Estimated by a model fitted to DFT

formula	functional	remark	separation work [J/m²]
Cr$_{5}$B$_{3}$(112) deposited on Rb$_{2}$HgO$_{2}$(101)	ML-r2SCAN+rVV10	this method failed a lab check: work of separation	1.3
LaNbO$_{4}$(010) deposited on CdP$_{2}$(110)	ML-r2SCAN+rVV10	-	0.65
Y$_{2}$BiO$_{2}$(101) deposited on ZrN(100)	ML-r2SCAN+rVV10	-	1.25
LiNbO$_{2}$(0001) deposited on TlAgTe(001)	ML-r2SCAN+rVV10	-	0.63